Machine-learning estimates, not calculations

Substitutional S on the O site and the Na_Ga substitutional defect side by side in beta-Ga2O3 (C2/m) was studied in estimated HSE06, where its binding energy of the neutral pair equals 2.62 eV. A complex of La replacing a W atom and Nb substituting for W in bulk 2H-WSe2 was studied in surrogate HSE06, where its binding energy evaluated at the conduction band's bottom equals -0.77 eV. The Ge_Zr-Cl_i pair in monoclinic ZrO2 was studied in surrogate HSE06, where its equilibrium binding energy at mid-gap equals 0.75 eV. Within ML-predicted HSE06, a single Na atom replacing Cd and F at a site normally held by Te on neighbouring sites in zinc-blende CdTe (F-43m) is found to have a complex binding energy with E_F at the conduction band's bottom of 0.94 eV. Na on C's site next to interstitial Cu in 4H-SiC was studied in surrogate HSE06, where its defect-pair binding energy for Na_C(-1) + Cu_i(+1) → Na_C–Cu_i(0) equals 1.65 eV. Within ML-HSE06, substitutional titanium on the lanthanum sublattice beside niobium at a lanthanum site in hexagonal La2O3 (P-3m1) is found to have a binding energy (positive if they attract) (Nb_La(-1) + Ti_La(-1) → Nb_La–Ti_La(-2)) of 0.3 eV. A complex of a Bi_Si substitution and a copper atom at an interstitial site in diamond cubic Si (Fd-3m) was studied in ML-predicted HSE06, where its pair binding energy for a Fermi level at the valence band's top equals -0.39 eV. Sc replacing an In atom beside an O atom occupying a P site in zinc-blende InP (F-43m) was studied in ML-predicted HSE06, where its binding energy in the neutral charge state equals 0.4 eV. The Sn interstitial paired with an extra Na atom between lattice sites at nearest-neighbour distance in rutile SnO2 was studied in surrogate HSE06, where its binding energy of the complex formed via Na_i(+1) + Sn_i(+2) → Na_i–Sn_i(+3) equals -0.44 eV. Substitutional Be on the Hf sublattice next to Cd at a Hf site in monoclinic HfO2 (P21/c) was studied in ML-predicted HSE06, where its E_B (neutral) equals 1.45 eV. Within estimated HSE06, a vacant F site and a single Ni interstitial on neighbouring sites in alpha-CaF2 is found to have a pair binding energy for a Fermi level at the conduction band's bottom of 0.39 eV. Be on Zn's site next to Ga on Zn's site in InGaZnO4 (P2/m) (an ordered alloy) was studied in ML-estimated HSE06, where its binding energy (positive if they attract) (between neutral defects) equals 0.07 eV.